ML-r²SCAN predicts that the (101) surface of RbTb3S5 (P2/m) has a surface energy per unit area of 0.5 J m⁻².

ML-r²SCAN predicts that a-SiO2/(Ce,W)Ox/a-HfO2 (Ce:W = 75:25 in the interlayer) (remark: a learned potential made the glass; this method failed a lab check; the HfO2 is largely crystalline) has a ΔVT of -0.49 V.